Estimates for ideal, clean interfaces

| Compound | Method | Remark | Result |
|---|---|---|---|
| R-3m NaHF2(01-12) covered by Pm-3m Ni3Si(110) | ML-r2SCAN+rVV10 | this method failed a lab check: work of separation | work of separation (WoS) 0.83 J m⁻² |
| Pnma SrRuO3(010) on P-3m1 TiTe2(0001) | ML-r2SCAN+rVV10 | - | work of separation (WoS) 0.77 J m⁻² |
| Ibam Ti6Ge5(011) covered by P63/mcm Hf5Ge3(10-11) | ML-r2SCAN+rVV10 | - | work of separation (WoS) 3.24 J m⁻² |
| R-3m RbLuS2(10-14) on R-3m Ca2AsI(0001) | ML-r2SCAN+rVV10 | - | work of separation (WoS) 0.23 J m⁻² |
| Fm-3m Rh(111) covered by P4/mcc TaTe4(100) | ML-r2SCAN+rVV10 | - | work of separation (WoS) 1.64 J m⁻² |
| Pm-3m ErMg(100) on P63/mmc La(0001) | ML-r2SCAN+rVV10 | - | work of separation (WoS) 1.94 J m⁻² |
| Pm-3m SrMg(110) covered by Pm-3m LuMg(100) | ML-r2SCAN+rVV10 | - | work of separation (WoS) 1.55 J m⁻² |
| Ag(001) on a Ni2Si(100) substrate | ML-r2SCAN+rVV10 | this method has passed no lab check, and failed one on pairs that react | interfacial cleavage energy 2.34 J m⁻² |
| P63/mcm Hf5Si3(10-10) on F-43m CdTe(110) | ML-r2SCAN+rVV10 | this method failed a lab check: work of separation | work of separation (WoS) 1.83 J m⁻² |
| Fm-3m Cu(100) covered by I4/mcm Zr2Ni(110) | ML-r2SCAN+rVV10 | - | work of separation (WoS) 3.41 J m⁻² |
| Fm-3m Al(100) on P63/mmc PdTe(10-10) | ML-r2SCAN+rVV10 | - | work of separation (WoS) 1.8 J m⁻² |
| P42/mnm CrO2(110) covered by P63/mmc Mg(10-11) | ML-r2SCAN+rVV10 | - | work of separation (WoS) 3.39 J m⁻² |
| Pnma TiB(210) covered by I4/mcm Mo2B(101) | ML-r2SCAN+rVV10 | - | work of separation (WoS) 4.71 J m⁻² |
| I4/mmm Mn2Au(001) covered by I4/mmm TiAl3(112) | ML-r2SCAN+rVV10 | - | work of separation (WoS) 3.02 J m⁻² |
| Fm-3m NbN(100) covered by Pm-3m LuPd(111) | ML-r2SCAN+rVV10 | - | work of separation (WoS) 1.88 J m⁻² |
| F-43m SiGe(110) covered by R32 Ni3Se2(10-11) | ML-r2SCAN+rVV10 | this method failed a lab check: work of separation | work of separation (WoS) 1.37 J m⁻² |
| P4mm PbTiO3(100) covered by R-3m SrCN2(01-12) | ML-r2SCAN+rVV10 | - | work of separation (WoS) 1.41 J m⁻² |
| Fm-3m LaSb(100) covered by Fm-3m YSe(100) | ML-r2SCAN+rVV10 | - | work of separation (WoS) 0.77 J m⁻² |
| P63/mmc Li3P(0001) covered by F-43m CuCl(110) | ML-r2SCAN+rVV10 | - | work of separation (WoS) 0.37 J m⁻² |
| Immm LiC(011) covered by Fm-3m RbF(100) | ML-r2SCAN+rVV10 | - | work of separation (WoS) 0.35 J m⁻² |
| Ag(111) on an YSi(111) substrate | ML-r2SCAN+rVV10 | this method has passed no lab check, and failed one on pairs that react | interfacial cleavage energy 1.73 J m⁻² |
| Fm-3m RbF(100) covered by Im-3m W(100) | ML-r2SCAN+rVV10 | this method failed a lab check: work of separation | work of separation (WoS) 0.66 J m⁻² |
| F-43m TiCoSb(100) covered by P4/nmm LaOBr(001) | ML-r2SCAN+rVV10 | - | work of separation (WoS) 0.88 J m⁻² |
| Al(111) on a B-ended MoB2(0001) substrate | ML-r2SCAN+rVV10 | this method has passed no lab check, and failed one on pairs that react | interfacial cleavage energy 2.48 J m⁻² |